Machine-learning estimates, not calculations

According to surrogate r2SCAN+rVV10, I4/mcm Ta2Si(112) on Fm-3m PbSe(111) (remark: this method failed a lab check: work of separation) has an interfacial work of separation of 2.03 J m-2.

At the surrogate r2SCAN+rVV10 level, the SrNbO₃(101)/BaTe₃(001) interface (remark: this method failed a lab check: work of separation) shows an interfacial work of separation of 1.43 J m-2.

At the surrogate r2SCAN+rVV10 level, the Ta₅N₆(101̄0)/LaRu₂(100) interface shows an interfacial work of separation of 4.08 J m-2.

According to surrogate r2SCAN+rVV10, Cmcm NiB(010) on P-3m1 CaZn2P2(0001) (remark: this method failed a lab check: work of separation) has an interfacial work of separation of 1.26 J m-2.